cubic Laves phase PrMg<sub>2</sub>(100)/cubic MgAl<sub>2</sub>O<sub>4</sub>(110) by ML-r2SCAN+rVV10 with HSE06 band edges (remark: this method failed a lab check; 4f levels left out) => electron barrier 2.49 eV
3C-Ag(100)/rhombohedral KHoS<sub>2</sub>(10-11) by ML-r2SCAN+rVV10 with HSE06 band edges (remark: this method failed a lab check; 4f levels left out) => electron barrier 0.79 eV
β-DyH<sub>2</sub>(111)/tetragonal MgH<sub>2</sub>(100) by ML-r2SCAN+rVV10 with HSE06 band edges (remark: this method failed a lab check; 4f levels left out) => electron barrier 1.12 eV
Cmmm Nb5B6(010) on Fm-3m KCl(100) by ML-r2SCAN+rVV10 with HSE06 band edges (remark: this method failed a lab check) => electron barrier 0.83 eV
orthorhombic HfSi(110)/hexagonal AlN(0001)A, lattice match 3 by ML-r2SCAN+rVV10 with HSE06 band edges (remark: this method failed a lab check) => electron barrier 2.66 eV
hexagonal Sr(0001)/trigonal SnS<sub>2</sub>(0001), lattice match 2 by ML-r2SCAN+rVV10 with HSE06 band edges (remark: this method failed a lab check) => electron barrier 0.35 eV
hexagonal Ru(10-11)/cubic RbI(110), lattice match 3 by ML-r2SCAN+rVV10 with HSE06 band edges (remark: this method failed a lab check) => electron barrier 1.42 eV
I4/mcm Ta5Ge3(101) on Fm-3m MgSe(100) by ML-r2SCAN+rVV10 with HSE06 band edges (remark: this method failed a lab check) => electron barrier 0.32 eV
face-centered cubic Al(100)/rhombohedral MgAl<sub>2</sub>Se<sub>4</sub>(0001) by ML-r2SCAN+rVV10 with HSE06 band edges (remark: this method failed a lab check) => electron barrier 0.77 eV
P63/mmc Tm(0001) on Pnnm RuP2(101) by ML-r2SCAN+rVV10 with HSE06 band edges (remark: this method failed a lab check; 4f levels left out) => electron barrier 0.49 eV
tetragonal TiAl<sub>3</sub>(101)/rhombohedral Sb<sub>2</sub>Te<sub>3</sub>(0001) by ML-r2SCAN+rVV10 with HSE06 band edges (remark: this method failed a lab check) => electron barrier -0.14 eV
face-centered cubic Pt(111)/hexagonal SrIn<sub>2</sub>P<sub>2</sub>(0001) by ML-r2SCAN+rVV10 with HSE06 band edges (remark: this method failed a lab check) => electron barrier 0.99 eV
trigonal Ta<sub>2</sub>C(01-11)/trirutile ZnSb<sub>2</sub>O<sub>6</sub>(100) by ML-r2SCAN+rVV10 with HSE06 band edges (remark: this method failed a lab check) => electron barrier -0.51 eV
H-phase Ti<sub>2</sub>AlN(0001)/tetragonal AuI(001) by ML-r2SCAN+rVV10 with HSE06 band edges (remark: this method failed a lab check) => electron barrier 1.74 eV
cubic ScB<sub>12</sub>(100)/tetragonal BaTiO<sub>3</sub>(100) by ML-r2SCAN+rVV10 with HSE06 band edges (remark: this method failed a lab check) => electron barrier 0.21 eV
cubic ScSb(100)/orthorhombic Si<sub>2</sub>N<sub>2</sub>O(110) by ML-r2SCAN+rVV10 with HSE06 band edges (remark: this method failed a lab check) => electron barrier 3.83 eV